* WTl on amorphous ZrO2: ML-r2SCAN (remark: a learned potential made the glass) unrelaxed work of separation 0.51 J/m²
* Co3Mo on top of a-HfO2: ML-r2SCAN (remark: a learned potential made the glass) unrelaxed work of separation 2.27 J/m²
* SbFe on top of a-Al2O3: ML-r2SCAN (remark: a learned potential made the glass) unrelaxed work of separation 0.15 J/m²
* Al3Pt on top of a-Al2O3, interfacial oxygen 4.5 nm⁻²: ML-r2SCAN (remark: a learned potential made the glass) unrelaxed work of separation 2.67 J/m²
* crystalline Nb3ZnC4 on amorphous ZrO2: ML-r2SCAN (remark: a learned potential made the glass) unrelaxed work of separation 1.66 J/m²
* Ni3Ti on top of a-Al2O3: ML-r2SCAN (remark: a learned potential made the glass) unrelaxed work of separation 2.09 J/m²
* Hf3Ru on top of a-HfSiO4, interfacial oxygen 7 nm⁻²: ML-r2SCAN (remark: a learned potential made the glass) unrelaxed work of separation 2.41 J/m²
* Pt3Mg on top of a-Al2O3: ML-r2SCAN (remark: a learned potential made the glass) unrelaxed work of separation 1.81 J/m²